A fitted model's guesses for known or invented materials (not simulated directly).

At the ML-r2SCAN on a learned potential's paths level, O vacancy (v_O) diffusion in RbAcS₂O₈ (P1̄) (ion charge: -2, path: the easiest) shows a migration barrier of 0.55 eV.
According to ML-r2SCAN on a learned potential's paths, Cu vacancy (v_Cu) diffusion in Cu₁₁Fe₄ (P1̄) (path: the easiest) has a migration barrier of 0.67 eV.
At the ML-r2SCAN on a learned potential's paths level, Te vacancy (v_Te) diffusion in SnHgCu₂Te₄ (I4̄2m) (path: the easiest) shows a migration barrier of 0.99 eV.
According to ML-r2SCAN+rVV10 on a learned potential's paths, Mn vacancy (v_Mn) diffusion in ScMnLa₂S₆ (P2₁/c) (ion charge: 3, path: the easiest) has a migration barrier of 1.39 eV.
According to ML-r2SCAN on a learned potential's paths, La interstitial migration in Cu₆Ti₄La₆Si₆Ge (Cmcm) (path: the easiest) has a migration barrier of 0.97 eV.
At the ML-r2SCAN on a learned potential's paths level, Ag vacancy (v_Ag) diffusion in wurtzite-stannite ZnAg₂GeS₄ (ion charge: 1, path: the easiest) shows a migration barrier of 0.58 eV.
At the ML-r2SCAN on a learned potential's paths level, Au interstitial migration in BiIn₂Au₃ (Cmcm) (path: the easiest) shows a migration barrier of 0.34 eV.
At the ML-r2SCAN on a learned potential's paths level, Mn migration by the interstitial mechanism in MnCoRu6 (Pmm2) (path: the easiest) shows a migration barrier of 0.87 eV.
According to ML-r2SCAN on a learned potential's paths, Hf migration by the vacancy mechanism in Hf2ZrO6 (C2/m) (charge: 2, path: the easiest) has a migration barrier of 2.73 eV.
At the ML-HSE06 on a learned potential's paths level, O vacancy (v_O) diffusion in ordered Ba₀.₈₇₅Ca₀.₁₂₅TiO₃ (I4mm) (ion charge: -2, path: the easiest) shows a migration barrier of 0.60 eV.
At the ML-r2SCAN on a learned potential's paths level, Y vacancy (v_Y) diffusion in Y₂Ge₂O₇ (yttrium pyrogermanate) (P1̄) (ion charge: 3, path: the easiest) shows a migration barrier of 2.43 eV.
According to ML-r2SCAN on a learned potential's paths, Sc migration by the interstitial mechanism in Sc3SnB (Pm-3m) (path: the easiest) has a migration barrier of 0.61 eV.
At the ML-r2SCAN on a learned potential's paths level, Cd vacancy (v_Cd) diffusion in CdAs₂O₆ (cadmium metaarsenate) (C2/m) (ion charge: 2, path: the easiest) shows a migration barrier of 1.34 eV.
According to ML-HSE06 on a learned potential's paths, Ag vacancy (v_Ag) diffusion in AgAlS₂ (silver aluminum disulfide) (R3̄m) (ion charge: 1, path: the easiest) has a migration barrier of 0.35 eV.
At the ML-HSE06 on a learned potential's paths level, Be interstitial migration in BeS (beryllium sulphide) (Fm3̄m) (ion charge: 2, path: the easiest) shows a migration barrier of 0.63 eV.
According to ML-r2SCAN on a learned potential's paths, H vacancy (v_H) diffusion in C₇H₁₂N₆ (P1̄) (ion charge: 2, path: the easiest) has a migration barrier of 0.66 eV.
According to ML-r2SCAN on a learned potential's paths, Cu interstitial migration in GaCu₃ (Pmmn) (path: the easiest) has a migration barrier of 0.03 eV.
According to ML-r2SCAN on a learned potential's paths, Ge vacancy (v_Ge) diffusion in TcYGe₃ (Cmmm) (path: the easiest) has a migration barrier of 0.56 eV.
At the ML-r2SCAN+rVV10 on a learned potential's paths level, Y interstitial migration in Y₂Se₃ (yttrium sesquiselenide) (P4̄m2) (ion charge: 3, path: the easiest) shows a migration barrier of 1.64 eV.
At the ML-r2SCAN on a learned potential's paths level, O interstitial migration in GdB₃O₆ (gadolinium metaborate) (P1̄) (ion charge: -2, path: the easiest) shows a migration barrier of 0.88 eV.
According to ML-r2SCAN on a learned potential's paths, Ba vacancy (v_Ba) diffusion in Ga₃Ba₂Si (Fmmm) (path: the easiest) has a migration barrier of 1.31 eV.
At the ML-r2SCAN+rVV10 on a learned potential's paths level, Se interstitial migration in GaCdPSe (R3m) (path: the easiest) shows a migration barrier of 0.52 eV.
At the ML-r2SCAN on a learned potential's paths level, Cr migration by the vacancy mechanism in TiCr2Pt9 (P4/mmm) (path: the easiest) shows a migration barrier of 2.33 eV.
At the ML-HSE06 on a learned potential's paths level, Sc migration by the vacancy mechanism in Sc2O3 (R-3c) (charge: 3, path: the easiest) shows a migration barrier of 2.24 eV.
According to ML-r2SCAN on a learned potential's paths, N vacancy (v_N) diffusion in ZrN (zirconium mononitride) (Fm3̄m) (path: the easiest) has a migration barrier of 3.23 eV.
At the ML-r2SCAN+U on a learned potential's paths level, O migration by the vacancy mechanism in SiGeAs2O6 (P4/mnc) (charge: -2, path: the easiest) shows a migration barrier of 0.65 eV.
According to ML-HSE06 on a learned potential's paths, O vacancy (v_O) diffusion in URbKO₄ (P6₃/m) (ion charge: -2, path: the easiest) has a migration barrier of 0.53 eV.
At the ML-r2SCAN on a learned potential's paths level, Mg migration by the vacancy mechanism in K4Mg6Cr2Sn3O6 (P42/mnm) (charge: -2, path: the easiest) shows a migration barrier of 1.21 eV.
At the ML-r2SCAN on a learned potential's paths level, Pb vacancy (v_Pb) diffusion in Pb₄S₇ (C2) (ion charge: 1, path: the easiest) shows a migration barrier of 1.03 eV.
At the ML-r2SCAN on a learned potential's paths level, Pt migration by the interstitial mechanism in Pt3Sn5Ge (I-4m2) (path: the easiest) shows a migration barrier of 0.99 eV.
According to ML-HSE06 on a learned potential's paths, Cu vacancy (v_Cu) diffusion in CdCu₂SiSe₂S₂ (C2) (ion charge: 1, path: the easiest) has a migration barrier of 0.86 eV.
At the ML-r2SCAN+rVV10 on a learned potential's paths level, Se migration by the vacancy mechanism in Hf2TaSe6 (P-31m) (path: the easiest) shows a migration barrier of 1.52 eV.